Machine-learning estimates, not calculations

wurtzite GaN [P63mc], Na_Ga-O_N complex / ML-predicted HSE06 (remark: shallow levels aren't counted) / transition level below conduction band (+1/0) 3.01 eV
theta-Al2O3 [C2/m], rhenium replacing an aluminum atom beside a Re_Al substitution / ML-estimated HSE06 (remark: shallow levels aren't counted) / E(+1/0) − E_VBM 3.84 eV
SiC [P63mc], migration of interstitial nickel, 4H, charge +2 / estimated HSE06 / long-range migration barrier 2.32 eV
h-BN [P63/mmc], N_B-Co_i complex / estimated HSE06 / binding energy (attraction positive) for N_B(0) + Co_i(-1) → N_B–Co_i(-1) 3.15 eV